orthorhombic SnGdNaO4 (Pnma, No. 62)
functional: ML-HSE06
ε_inf: 3.40

monoclinic Zr3C2N (C2/c, No. 15)
functional: ML-r²SCAN
compression modulus: 241 GPa

triclinic MnTiHfBaAsSe6 (P1, No. 1)
functional: ML-r²SCAN
effective mass of holes: 1.48 m_0

hexagonal Fe17Y2 (P6_3/mmc, No. 194), paired Fe-on-Y and Y-on-Fe antisites, charge: 0
functional: ML-r²SCAN
energy required to interchange two atoms on nearby lattice sites: 2.71 eV

orthorhombic Rh3Ta2Ti (Cmmm, No. 65)
functional: ML-r²SCAN
formation energy: -0.57 eV/atom

amorphous InSeS (atomic ratio In:Se:S = 18:74:8)
functional: ML-r2SCAN with HSE06's shift
remark: a learned potential made the glass; this method failed a lab check
estimated Tauc gap: 1.29 eV

LaH2 on InAs(001)
functional: ML-r2SCAN with HSE06 band edges
remark: this method failed a lab check
n-SBH: -0.72 eV

tetragonal MgBa3Sb2O9 (I4_122, No. 98)
functional: ML-r2SCAN, quasi-harmonic to first order
average linear CTE at 300 K (r2SCAN): 10.9 ×10⁻⁶ K⁻¹

monoclinic PtSe8S4F12(011) surface (P2_1/c, No. 14)
functional: ML-r2SCAN+D4
surface energy σ: 0.16 J m-2

rhombohedral CdSi4As6O24 (R-3, No. 148)
functional: ML-r²SCAN
shear modulus μ: 54 GPa

amorphous Y–Si–O (22.2 at.% Y, 14.8 at.% Si and 63 at.% O)
functional: an ML model of a learned potential
mass density ρm: 4.19 g cm⁻³

ZrB12/4H-SiC(0001) interface
functional: ML-r2SCAN with HSE06 band edges
remark: this method failed a lab check
n-SBH: 0.90 eV

InxGa1−xAs (x = 0.6875)/AlP1−xSbx (x = 0.875) interface, (001) orientation, at the in-plane lattice constant of InP
functional: ML-HSE06 + SOC
remark: this method failed a lab check
conduction band offset of the second layer with respect to the first layer: 0.96 eV

rhombohedral In13Cs3P10 (R3m, No. 160), temperature: 300
functional: ML-r2SCAN+rVV10
direction-averaged phonon thermal conductivity of the isotopically pure crystal at 300 K from the Boltzmann transport equation with r2SCAN: 2.38 W m⁻¹ K⁻¹

a-HfSiO4 with a Pt3Cr metal gate, with 2 interfacial O atoms per nm²
functional: ML-r²SCAN
remark: a learned potential made the glass; this method failed a lab check
effective metal work function: 5.44 eV

monoclinic Sn5Sc2P2Se3O22(11-3) surface (P2_1/c, No. 14)
functional: ML-r²SCAN
surface energy σ: 0.52 J m-2

ThSnI6 (P-31c)
functional: ML-r2SCAN+rVV10
CBM effective mass: 1.67 m_0

tetragonal Au2CaO4 (I4_1/a, No. 88), Li_Ca center
functional: ML-HSE06
remark: further charges may be stable
acceptor ionization energy (-/0): 0.50 eV

largely disordered Ni3Sr on amorphous HfO2 with 4.5 O/nm² between them
functional: ML-r²SCAN
remark: a learned potential made the glass; this method failed a lab check
effective metal work function: 3.84 eV

Pt (Fm-3m), dilute Ag solute
functional: ML-r²SCAN
enthalpy of dissolution of the solute from its elemental form: 0.06 eV

monoclinic CaSr2Ba3Te6 (C2/m, No. 12)
functional: ML-r2SCAN+rVV10
effective mass of holes: 0.66 m_0

tetragonal BeCoSi (P4/nmm, No. 129)
functional: ML-r²SCAN
compression modulus: 174 GPa

tetragonal Co2ScP2 (I4/mmm, No. 139)
functional: ML-r²SCAN
estimated band gap Eg: 0.00 eV

Zn2GaPS2 (P3)
functional: ML-HSE06+D3
remark: without LO-TO splitting
top zone-centre optical mode: 403 cm-1